formula; space group; system; theory; remark; E_vac − E_VBM [eV]
CsKMg2H2F4; I4/mmm; (103) surface; ML-r2SCAN+rVV10; -; 4.9
RbNaGa2H8; R-3; (02-21) surface; ML-r2SCAN; -; 6.8
InMg3Sb3(0001) surface; R-3, #148; -; ML-r2SCAN+rVV10; -; 4.4
Zn6Te5S; Cm; (010) surface; ML-r2SCAN+rVV10; -; 5.5
N4OSi2Y2(20-1) surface; P2_1, #4; -; ML-PBEsol; -; 4.5
F14Ga3K5(001) surface; P4/mnc, #128; -; ML-r2SCAN; -; 7.1
Mg2ZnBN3; P63/mmc; (0001) surface; ML-r2SCAN; -; 3.8
Ga2SiS; I-42d; (100) surface; ML-r2SCAN; -; 5.2
In2UO6; Pbcn; (001) surface; ML-r2SCAN+rVV10; -; 6.9
CoGeTeO6; P312; (0001) surface; ML-r2SCAN; -; 6.2
ClF3GeSn(221) surface; P2_13, #198; -; ML-r2SCAN+rVV10; -; 6.6
zinc tin diarsenide(110) surface; I-42d, #122; -; ML-r2SCAN+rVV10; -; 5.1
MoO5Pt(21-2) surface; P2_1, #4; -; ML-r2SCAN; -; 7.4
AcS4Ta(112) surface; I4_1/amd, #141; -; ML-r2SCAN+rVV10; -; 6.4
Nd2O5Sr2(001) surface; Cmcm, #63; -; ML-r2SCAN; 4f levels left out; 4.6
LaSmInAlO6; Pmmm; (102) surface; ML-r2SCAN; 4f levels left out; 5.9